ML-r²SCAN+rVV10 predicts that Sn(100)/TiAl-ended Ti3AlN(001) (remark: this method failed a lab check) has an ideal work of separation of 2.13 J m-2. ML-r²SCAN+rVV10 predicts that CuPd(110)/LiTaO3(11−20) (remark: this method failed a lab check) has an ideal work of separation of 1.23 J m-2. ML-r²SCAN+rVV10 predicts that Fe(110)/zinc blende-type BN(110) (remark: this method failed a lab check) has an ideal work of separation of 2.53 J m-2. ML-r²SCAN+rVV10 gives V(110)/Zr-ended Zr2SnC(0001) (remark: this method failed a lab check) an ideal work of separation of 4.22 J m-2. ML-r²SCAN+rVV10 gives CuAu(101)/Mg-ended KMgF3(001) (remark: this method failed a lab check) an ideal work of separation of 0.51 J m-2. ML-r²SCAN+rVV10 predicts that Au(001)/Li3PO4(110) (remark: this method failed a lab check) has an ideal work of separation of 0.50 J m-2. ML-r²SCAN+rVV10 predicts that Bi(0001)/polar orthorhombic hafnia-type ZrO2(100) (remark: this method failed a lab check) has an ideal work of separation of 0.37 J m-2. ML-r²SCAN+rVV10 predicts that Cr(110)/Ru-ended RuSi(111) (remark: this method failed a lab check) has an ideal work of separation of 3.94 J m-2.